Machine-learning estimates, not calculations

La on C's site next to a vacancy of Si in 4H-SiC (P63mc) was studied in estimated DFT-HSE06, where its Eb for La_C (q = +1) + V_Si (q = -1) ⇌ (La_C–V_Si) (q = 0) (> 0 is attractive) equals 6 eV.

P replacing O paired with Zr replacing In in c-In2O3 was studied in ML-estimated DFT-HSE06, where its Eb for Fermi level at the conduction band minimum (> 0 is attractive) equals 0.31 eV.

Ba on Hf's site next to Sr on Hf's site in monoclinic HfO2 (P21/c) was studied in estimated DFT-HSE06, where its Eb for Fermi level at the conduction band minimum (> 0 is attractive) equals -0.38 eV.

Substitutional Al paired with the K interstitial in Si was studied in ML-DFT-HSE06, where its Eb for Al_Si (q = -1) + K_i (q = +1) ⇌ (Al_Si–K_i) (q = 0) (> 0 is attractive) equals 0.58 eV.